PbTixGe1−xO3 (x = 0.25)/NaSbO3 interface, (001) orientation, at the in-plane lattice constant of La0.5Bi0.5AlO3; an ML model of a dielectric-dependent hybrid+SOC (remark: this method failed a lab check); conduction band offset of NaSbO3 with respect to PbTi0.25Ge0.75O3 -0.82 eV
NaTaxNb1−xO3 (x = 0.25)/KTaxNb1−xO3 (x = 0.25) interface, (001) orientation, at the in-plane lattice constant of SrTiO3; an ML model of a dielectric-dependent hybrid+SOC (remark: this method failed a lab check); conduction band offset of KTa0.25Nb0.75O3 with respect to NaTa0.25Nb0.75O3 -0.41 eV
KTaO3/BaSnO3 interface, (001) orientation, at the in-plane lattice constant of KNb0.75Sb0.25O3; an ML model of a dielectric-dependent hybrid+SOC (remark: this method failed a lab check); conduction band offset of BaSnO3 with respect to KTaO3 -0.45 eV
β-(AlxIn1−x)2O3 (x = 0.75)/β-AlGaO3 interface, (−201) orientation, at the in-plane lattice constant of β-Al0.5Ga1.5O3; an ML model of a dielectric-dependent hybrid+SOC (remark: this method failed a lab check); conduction band offset of β-AlGaO3 with respect to β-Al1.5In0.5O3 -0.10 eV
β-Al0.5In0.25Ga1.25O3/β-AlInxGa1−xO3 (x = 0.5) interface, (−201) orientation, at the in-plane lattice constant of β-Al1.5In0.25Ga0.25O3; an ML model of a dielectric-dependent hybrid+SOC (remark: this method failed a lab check); conduction band offset of β-AlIn0.5Ga0.5O3 with respect to β-Al0.5In0.25Ga1.25O3 0.00 eV
β-AlxIn1−xGaO3 (x = 0.5)/β-(AlxGa1−x)2O3 (x = 0.375) interface, (010) orientation, at the in-plane lattice constant of β-Al0.75Ga1.25O3; an ML model of a dielectric-dependent hybrid+SOC (remark: this method failed a lab check); conduction band offset of β-Al0.75Ga1.25O3 with respect to β-Al0.5In0.5GaO3 1.01 eV
β-In0.25Ga1.75O3/β-Al1.25In0.5Ga0.25O3 on β-AlIn0.25Ga0.75O3(001); an ML model of a dielectric-dependent hybrid+SOC (remark: this method failed a lab check); conduction band offset of β-Al1.25In0.5Ga0.25O3 with respect to β-In0.25Ga1.75O3 0.59 eV
PbGeO3/AgTaxNb1−xO3 (x = 0.5) interface, (001) orientation, at the in-plane lattice constant of LaAl0.75Lu0.25O3; an ML model of a dielectric-dependent hybrid+SOC (remark: this method failed a lab check); conduction band offset of AgTa0.5Nb0.5O3 with respect to PbGeO3 1.52 eV
β-Al1.25In0.25Ga0.5O3/β-Al0.75In0.5Ga0.75O3 on β-Al1.5Ga0.5O3(−201); an ML model of a dielectric-dependent hybrid+SOC (remark: this method failed a lab check); conduction band offset of β-Al0.75In0.5Ga0.75O3 with respect to β-Al1.25In0.25Ga0.5O3 -0.67 eV
PbHf0.75Ti0.25O3/CaSnO3 on KTaO3(001); an ML model of a dielectric-dependent hybrid+SOC (remark: this method failed a lab check); conduction band offset of CaSnO3 with respect to PbHf0.75Ti0.25O3 0.19 eV
LaScO3/PbSnO3 on SrZr0.5Ti0.5O3(001); an ML model of a dielectric-dependent hybrid+SOC (remark: this method failed a lab check); conduction band offset of PbSnO3 with respect to LaScO3 -2.57 eV
SrZrO3/BaxSr1−xTiO3 (x = 0.5) interface, (001) orientation, at the in-plane lattice constant of LaLuO3; an ML model of a dielectric-dependent hybrid+SOC (remark: this method failed a lab check); conduction band offset of Ba0.5Sr0.5TiO3 with respect to SrZrO3 -1.96 eV
β-Al0.25In0.25Ga1.5O3/β-Al1.25In0.5Ga0.25O3 interface, (010) orientation, at the in-plane lattice constant of β-Al0.5Ga1.5O3; an ML model of a dielectric-dependent hybrid+SOC (remark: this method failed a lab check); conduction band offset of β-Al1.25In0.5Ga0.25O3 with respect to β-Al0.25In0.25Ga1.5O3 0.39 eV
NaNbxSb1−xO3 (x = 0.75)/BaGeO3 interface, (001) orientation, at the in-plane lattice constant of Ca0.5Pb0.5Sn0.5Ti0.5O3; an ML model of a dielectric-dependent hybrid+SOC (remark: this method failed a lab check); conduction band offset of BaGeO3 with respect to NaNb0.75Sb0.25O3 -1.50 eV
BaTiO3/KxNa1−xNbO3 (x = 0.5) interface, (001) orientation, at the in-plane lattice constant of LaAl0.75Ga0.25O3; an ML model of a dielectric-dependent hybrid+SOC (remark: this method failed a lab check); conduction band offset of K0.5Na0.5NbO3 with respect to BaTiO3 -0.46 eV
SrSnO3/AgTaO3 interface, (001) orientation, at the in-plane lattice constant of SrSnO3; an ML model of a dielectric-dependent hybrid+SOC (remark: this method failed a lab check); conduction band offset of AgTaO3 with respect to SrSnO3 0.10 eV
BaxPb1−xTiO3 (x = 0.5)/BaZrxTi1−xO3 (x = 0.25) interface, (001) orientation, at the in-plane lattice constant of Ba0.5Pb0.5TiO3; an ML model of a dielectric-dependent hybrid+SOC (remark: this method failed a lab check); conduction band offset of BaZr0.25Ti0.75O3 with respect to Ba0.5Pb0.5TiO3 -0.01 eV
PbSnO3/KTaO3 interface, (001) orientation, at the in-plane lattice constant of SrZrO3; an ML model of a dielectric-dependent hybrid+SOC (remark: this method failed a lab check); conduction band offset of KTaO3 with respect to PbSnO3 0.13 eV
β-Al0.5In0.25Ga1.25O3/β-(AlxGa1−x)2O3 (x = 0.75) interface, (010) orientation, at the in-plane lattice constant of β-Al0.75In0.25GaO3; an ML model of a dielectric-dependent hybrid+SOC (remark: this method failed a lab check); conduction band offset of β-Al1.5Ga0.5O3 with respect to β-Al0.5In0.25Ga1.25O3 1.25 eV
PbTiO3/SrxPb1−xTiO3 (x = 0.5) interface, (001) orientation, at the in-plane lattice constant of La0.5Y0.5ScO3; an ML model of a dielectric-dependent hybrid+SOC (remark: this method failed a lab check); conduction band offset of Sr0.5Pb0.5TiO3 with respect to PbTiO3 0.12 eV
NaNbO3/PbTiO3 interface, (001) orientation, at the in-plane lattice constant of LaAl0.5Ga0.5O3; an ML model of a dielectric-dependent hybrid+SOC (remark: this method failed a lab check); conduction band offset of PbTiO3 with respect to NaNbO3 0.23 eV
β-Al0.25In0.25Ga1.5O3/β-(AlxGa1−x)2O3 (x = 0.25) interface, (−201) orientation, at the in-plane lattice constant of β-Al0.75Ga1.25O3; an ML model of a dielectric-dependent hybrid+SOC (remark: this method failed a lab check); conduction band offset of β-Al0.5Ga1.5O3 with respect to β-Al0.25In0.25Ga1.5O3 0.29 eV
β-Al0.5In0.25Ga1.25O3/β-AlxIn1−xGaO3 (x = 0.75) interface, (010) orientation, at the in-plane lattice constant of β-AlGaO3; an ML model of a dielectric-dependent hybrid+SOC (remark: this method failed a lab check); conduction band offset of β-Al0.75In0.25GaO3 with respect to β-Al0.5In0.25Ga1.25O3 0.31 eV
NaTaO3/CaHf0.25Ti0.75O3 on Sr0.5Pb0.5Hf0.75Ti0.25O3(001); an ML model of a dielectric-dependent hybrid+SOC (remark: this method failed a lab check); conduction band offset of CaHf0.25Ti0.75O3 with respect to NaTaO3 -0.10 eV